crystal; symmetry; method; remark; minimum lattice thermal conductivity [W/(m K)]
hexagonal In2PdZr6; P-62m; ML-r²SCAN; probably metallic, and in good metals electrons carry most of the heat; 0.709
orthorhombic Co6NiRu5; Immm; ML-r²SCAN; probably metallic, and in good metals electrons carry most of the heat; 1.30
rhombohedral BrCa2P; R-3m; ML-r2SCAN+rVV10; -; 0.690
tetragonal LaSbSe; I4/mmm; ML-r2SCAN+rVV10; probably metallic, and in good metals electrons carry most of the heat; 0.562
orthorhombic As2FeSc; Pmc21; ML-r²SCAN; probably metallic, and in good metals electrons carry most of the heat; 0.87
monoclinic BBa2Ir2Sn2; C2/m; ML-r²SCAN; probably metallic, and in good metals electrons carry most of the heat; 0.421
tetragonal GaNb2Si2; I4/mmm; ML-r²SCAN; probably metallic, and in good metals electrons carry most of the heat; 1.21
rhombohedral CPtSc2; R-3m; ML-r²SCAN; probably metallic, and in good metals electrons carry most of the heat; 0.97
rhombohedral Be4K6P9Si3Zn8; R3; ML-r²SCAN; -; 0.84
Ca2AgVO6; Pm; ML-r2SCAN+U; -; 1.04
rhombohedral Ba3Ga2Ir7; R-3m; ML-r²SCAN; probably metallic, and in good metals electrons carry most of the heat; 0.621
monoclinic Co4Cu4NbSn5Zn3; C2; ML-r²SCAN; probably metallic, and in good metals electrons carry most of the heat; 0.85
cubic In2Mg3Rh4; Fd-3m; ML-r²SCAN; probably metallic, and in good metals electrons carry most of the heat; 0.89
triclinic Au4GaIr3Sr2; P-1; ML-r²SCAN; probably metallic, and in good metals electrons carry most of the heat; 0.496
tetragonal Hf12In3Zn; P4/mmm; ML-r²SCAN; probably metallic, and in good metals electrons carry most of the heat; 0.607
tetragonal Cr2Pt2Rh; I4/mmm; ML-r²SCAN; probably metallic, and in good metals electrons carry most of the heat; 1.01
Sc3MgGaAl2Ge2; Amm2; ML-r²SCAN; probably metallic, and in good metals electrons carry most of the heat; 1.06
rhombohedral BBa2BiO6; R3; ML-r²SCAN; -; 0.775
hexagonal Al7Ni4Si3Y3Zn; P-62m; ML-r²SCAN; probably metallic, and in good metals electrons carry most of the heat; 1.24
Sr2ZnAl4Ge3; P-4m2; ML-r²SCAN; probably metallic, and in good metals electrons carry most of the heat; 0.689
Zn2AlTaS6; P1; ML-r2SCAN+U; -; 0.625
triclinic Cu6NbO24Ta3Ti4; P-1; ML-r²SCAN; -; 1.73
tetragonal Ga7N7ORu16SbY8; I-4m2; ML-r²SCAN; probably metallic, and in good metals electrons carry most of the heat; 1.09
cubic Cu4In2LaRu; I-43m; ML-r²SCAN; probably metallic, and in good metals electrons carry most of the heat; 0.659
monoclinic In2N4O2SeY6; C2/m; ML-r²SCAN; probably metallic, and in good metals electrons carry most of the heat; 0.98
orthorhombic CCaSb4; Pmma; ML-r²SCAN; probably metallic, and in good metals electrons carry most of the heat; 0.415
triclinic Cr2MnO6Sn; P1; ML-r2SCAN+U; -; 1.75
orthorhombic GeHf; Cmcm; ML-r²SCAN; probably metallic, and in good metals electrons carry most of the heat; 0.746
monoclinic Ag7Cr2Ir6O24; C2/m; ML-r²SCAN; probably metallic, and in good metals electrons carry most of the heat; 1.14
orthorhombic Ba3GeO; Pmc21; ML-r2SCAN+rVV10; -; 0.383
triclinic CuO7SrV2; P-1; ML-r²SCAN; -; 1.11
Ti2AsOs; R3m; ML-r²SCAN; probably metallic, and in good metals electrons carry most of the heat; 1.00